Estimates from a network trained on simulations for real and hypothetical materials (not calculations).

At the ML-r²SCAN and r²SCAN+rVV10 level, tetragonal NaRbS (space group #129) shows a high-frequency relative permittivity of 3.33.
According to ML-DFT-r2SCAN, (Ga,In)Ox-inserted amorphous SiO2/HfO2 (inserted cations: 75% Ga, 25% In) (remark: a learned potential made the glass; this method failed a lab check; the HfO2 is largely crystalline) has a threshold voltage shift of 0.047 V.